# Learned estimates of DFT results for known or invented materials (not simulated directly)

## amorphous Sc0.9Y0.1O1.5 on InP
ML-r2SCAN with hybrid band edges results
remark: a learned potential made the glass; this method failed a lab check
electron barrier: 2.56 eV

## a-Y0.8Sm0.2O1.5/Ge heterojunction
ML-r2SCAN with hybrid band edges results
remark: a learned potential made the glass; this method failed a lab check; 4f levels left out
electron barrier: 2.44 eV

## a-Ca0.6Sc0.4O1.2/Ge heterojunction
ML-r2SCAN with hybrid band edges results
remark: a learned potential made the glass; this method failed a lab check
electron barrier: 2.51 eV

## a-Al0.9Tb0.1O1.5/4H-SiC heterojunction
ML-r2SCAN with hybrid band edges results
remark: a learned potential made the glass; this method failed a lab check; 4f levels left out
electron barrier: 0.95 eV

## a-Hf0.6Ba0.4O1.6/1L-WS2 heterojunction
ML-r2SCAN with hybrid band edges results
remark: a learned potential made the glass; this method failed a lab check
electron barrier: 3.12 eV

## a-Sn0.7Nb0.3O2.15/1L-WS2 heterojunction
ML-r2SCAN with hybrid band edges results
remark: a learned potential made the glass; this method failed a lab check
electron barrier: -0.89 eV

## amorphous Nb0.8Sr0.2O1.6N0.4 on monolayer WSe2
ML-r2SCAN with hybrid band edges results
remark: a learned potential made the glass; this method failed a lab check
electron barrier: 0.05 eV

## amorphous La0.6Si0.4O1.46N0.16 on Si
ML-r2SCAN with hybrid band edges results
remark: a learned potential made the glass; this method failed a lab check
electron barrier: 2.17 eV

## a-La0.6Nb0.4O1.9/1L-MoSe2 heterojunction
ML-r2SCAN with hybrid band edges results
remark: a learned potential made the glass; this method failed a lab check
electron barrier: 2.30 eV

## amorphous Ge0.6Nb0.4O2.2 on GaN
ML-r2SCAN with hybrid band edges results
remark: a learned potential made the glass; this method failed a lab check
electron barrier: 1.20 eV

## a-Hf0.9Mg0.1O1.38N0.35/4H-SiC heterojunction
ML-r2SCAN with hybrid band edges results
remark: a learned potential made the glass; this method failed a lab check
electron barrier: 0.39 eV

## a-Al0.8Y0.2O1.5/1L-WS2 heterojunction
ML-r2SCAN with hybrid band edges results
remark: a learned potential made the glass; this method failed a lab check
electron barrier: 2.14 eV

## a-Si0.8Ta0.2O1.28N0.55/1L-WSe2 heterojunction
ML-r2SCAN with hybrid band edges results
remark: a learned potential made the glass; this method failed a lab check
electron barrier: 1.02 eV

## a-Ti0.6La0.4O1.54N0.17/GaN heterojunction
ML-r2SCAN with hybrid band edges results
remark: a learned potential made the glass; this method failed a lab check
electron barrier: 1.00 eV

## a-GeO1.71N0.19/InAlAs2 heterojunction
ML-r2SCAN with hybrid band edges results
remark: a learned potential made the glass; this method failed a lab check
electron barrier: 0.48 eV

## a-HfSe2/Ge heterojunction
ML-r2SCAN with hybrid band edges results
remark: a learned potential made the glass; this method failed a lab check
electron barrier: 1.57 eV

## a-Si0.7Sc0.3O2/GaN heterojunction
ML-r2SCAN with hybrid band edges results
remark: a learned potential made the glass; this method failed a lab check
electron barrier: 3.53 eV

## a-La0.8Sc0.2O1.09N0.27/4H-SiC heterojunction
ML-r2SCAN with hybrid band edges results
remark: a learned potential made the glass; this method failed a lab check
electron barrier: -0.09 eV

## a-Nb2Si2O9/SiGe heterojunction
ML-r2SCAN with hybrid band edges, after melting in r2SCAN results
remark: this method failed a lab check
electron barrier: 0.98 eV

## a-Si0.6Sn0.4O2/4H-SiC heterojunction
ML-r2SCAN with hybrid band edges results
remark: a learned potential made the glass; this method failed a lab check
electron barrier: -0.07 eV

## a-Hf0.8Ge0.2O2/GaN heterojunction
ML-r2SCAN with hybrid band edges results
remark: a learned potential made the glass; this method failed a lab check
electron barrier: 1.86 eV

## a-Ta2Ti2O9/InAlAs2 heterojunction
ML-r2SCAN with hybrid band edges results
remark: a learned potential made the glass; this method failed a lab check
electron barrier: 0.66 eV

## a-Ho0.6B0.4O1.5/GaN heterojunction
ML-r2SCAN with hybrid band edges results
remark: a learned potential made the glass; this method failed a lab check; 4f levels left out
electron barrier: 2.45 eV

## a-Zr0.8Al0.2O1.9/Si heterojunction
ML-r2SCAN with hybrid band edges results
remark: a learned potential made the glass; this method failed a lab check
electron barrier: 1.21 eV